# ML estimates for possibly hypothetical materials

With ML-r2SCAN+U and HSE06, we obtain for Ca₃Y₆ScMo₃AuO₂₀ in P1 a low-frequency dielectric constant of 18.
With ML-r2SCAN+rVV10, we obtain for Al₃Sc(111)/Re-terminated ReB₂(0001) (remark: this method failed a lab check) a work of separation (WoS) of 4.1 J/m².